Please note that all values here are machine-learned estimates of the indicated method's results, not actual calculations or measurements. Some random noise has been added.

Based on ML-predicted r2SCAN, the relaxed separation work (lower of the values for leaving the impurity on the film or on the substrate) for the Cu(001)/Al2O3(11-20) (corundum structure) boundary decorated with a sheet density of 4.2e14 F atoms per cm² (remark: not checked against measurements) is estimated at 1.7 J/m².
Going by ML-predicted r2SCAN, the interface segregation energy (lowest-energy interface site minus semiconductor bulk site) for the Hf_i defect at the boundary between Si(001) and a film of amorphous Zr0.7La0.3O1.85 (remark: an idealized interface; a learned potential made the glass) should be -2.7 eV.
Within the ML-predicted r2SCAN approximation, the minimum segregation energy (interface minus semiconductor interior, at the most favourable site) for the Mn interstitial at the plane of contact between amorphous Al0.6Hf0.4O1.7 and SiGe(001) (remark: an idealized interface; a learned potential made the glass) takes the value about -0.1 eV.
When the Ni(111)/rutile-type TiO2(101) stack with S at 0.60 monolayer coverage between the layers (remark: not checked against measurements) is treated with ML-predicted r2SCAN, the separation energy per unit area (after relaxation, impurity kept on the side that minimizes the energy) is about 0.05 J/m2.
